crystal  space group  case  theory  remark  result
TaC/BP(110) interface  -  -  ML-r²SCAN  -  specific interfacial energy 1.82 J m-2
TeO2  Fdd2  Mn on Te's site, in the growth that favours it most  ML-r2SCAN with HSE06 band edges  further charges may be stable  defect formation energy E^f for a mid-gap Fermi level 1.41 eV
SrZn3Ni4Sn4  R-3m  -  ML-r²SCAN  -  formation energy from the elements -0.24 eV/atom
amorphous 30.1Al2O3-49.6MgO-20.3Ta2O5 (mol%)  -  -  ML-HSE06  a learned potential made the glass  estimated gap with tail states 5.11 eV
AgYSe2  P-3m1  interstitial Ag, in the growth that favours it most  ML-r2SCAN with HSE06 band edges  further charges may be stable  defect formation energy E^f for a mid-gap Fermi level 0.88 eV
PtTe2/AlAs(110) interface  -  -  ML-r2SCAN with HSE06 band edges  this method failed a lab check  barrier height ΦBn 1.00 eV
ZnGe2  P43212  T/K = 300  ML-r²SCAN  -  lattice thermal conductivity without isotope scattering 8.7 W m-1 K-1
Zr2SeO2  C2/m  -  ML-PBEsol  -  estimated bandgap energy 0.00 eV